{"formula": "glassy In₀.₅₇Hf₀.₂₃Zn₀.₁₃Sn₀.₀₇O₁.₅₈₅", "xc": "ML-r2SCAN+rVV10", "remark": "a learned potential made the glass", "Young's modulus [GPa]": 115}
{"formula": "glassy HfSiOxNy (Hf:Si = 86:14, O:N = 50:50)", "xc": "ML-r2SCAN+rVV10", "remark": "a learned potential made the glass", "Young's modulus [GPa]": 163}
{"formula": "glassy W₀.₄₁Ta₀.₃₇Zn₀.₂₂O₂.₃₇₅", "xc": "ML-r2SCAN+rVV10", "remark": "a learned potential made the glass", "Young's modulus [GPa]": 56}
{"formula": "glassy Si₀.₅₃La₀.₄₇O₁.₇₆₅", "xc": "ML-r2SCAN+rVV10", "remark": "a learned potential made the glass", "Young's modulus [GPa]": 76}
{"formula": "amorphous Hf75Cu17Al4Si4 oxynitride with 33% N", "xc": "ML-r2SCAN+rVV10", "remark": "a learned potential made the glass", "Young's modulus [GPa]": 149}
{"formula": "amorphous Si79Y21 oxide", "xc": "ML-r2SCAN+rVV10", "remark": "a learned potential made the glass", "Young's modulus [GPa]": 72}
{"formula": "glassy In₀.₇₃B₀.₁₆Ge₀.₁₁O₁.₅₅₅", "xc": "ML-r2SCAN+rVV10", "remark": "a learned potential made the glass", "Young's modulus [GPa]": 98}
{"formula": "glassy Ti₀.₅Ni₀.₁₇B₀.₁₈Te₀.₁₅", "xc": "ML-DFT (r2SCAN)", "remark": "a learned potential made the glass; the modulus is about 15% above a fully relaxed glass's", "Young's modulus [GPa]": 105}
{"formula": "glassy Si₀.₆₂Y₀.₂Al₀.₁₈O₁.₈₁", "xc": "ML-r2SCAN+rVV10", "remark": "a learned potential made the glass", "Young's modulus [GPa]": 82}
{"formula": "amorphous Hf42Fe31Zr15Al12 oxide", "xc": "ML-r2SCAN+rVV10", "remark": "a learned potential made the glass", "Young's modulus [GPa]": 131}
{"formula": "glassy In₀.₂₂Ge₀.₁Se₀.₅S₀.₁₈", "xc": "ML-r2SCAN+rVV10", "remark": "a learned potential made the glass", "Young's modulus [GPa]": 25.3}
{"formula": "glassy Ge₀.₄₁Sb₀.₃₁Te₀.₂₈", "xc": "ML-r2SCAN+rVV10", "remark": "a learned potential made the glass", "Young's modulus [GPa]": 36.1}